Approximate values from a learned model:

Formula; Theory; Interface energy per unit area [J m⁻²]
LaRu2 deposited on β-Ga2O3(100); ML-DFT (r2SCAN); -3.15
Ti3AlC2 on 3C-SiC(110); ML-DFT (r2SCAN); -0.01
YCu2 deposited on ZnO(0001); ML-DFT (r2SCAN); -4.09
ScAg4 on SiGe(001); ML-DFT (r2SCAN); 0.40
ScPd3 deposited on GaN(10-10); ML-DFT (r2SCAN); 0.85
ZrGa deposited on InAs(100); ML-DFT (r2SCAN); -0.20
Y3Au2 deposited on ZnO(10-10); ML-DFT (r2SCAN); -4.61
Zr2Ga deposited on GaSb(100); ML-DFT (r2SCAN); 0.25
MgAg deposited on AlGaN2(10-10); ML-DFT (r2SCAN); 0.99
ZrGa2 on ZnSe(001); ML-DFT (r2SCAN); 0.31
In on 4H-SiC(0001); ML-DFT (r2SCAN); 1.59
NbRh3 on β-Ga2O3(-201); ML-DFT (r2SCAN); 1.67
ScZn deposited on GaN(10-10); ML-DFT (r2SCAN); -1.01
Ti3Cu4 deposited on GaN(10-10); ML-DFT (r2SCAN); -0.32
HfN on InAs(001); ML-DFT (r2SCAN); 1.10
YPb3 deposited on BeTe(001); ML-DFT (r2SCAN); -0.33
AuCu deposited on GaN(0001); ML-DFT (r2SCAN); 1.37
LaIr2 deposited on AlGaSb2(110); ML-DFT (r2SCAN); 0.20
V2AlC deposited on Ga2AsP(001); ML-DFT (r2SCAN); 0.72
BeCu deposited on GaAs(100); ML-DFT (r2SCAN); 1.36
HfRh deposited on AlN(000-1); ML-DFT (r2SCAN); 1.75
ZrB12 deposited on β-Ga2O3(100); ML-DFT (r2SCAN); 0.00
Co deposited on AlN(10-10); ML-DFT (r2SCAN); 3.41
TaNi2 deposited on Ga2AsP(001); ML-DFT (r2SCAN); 0.93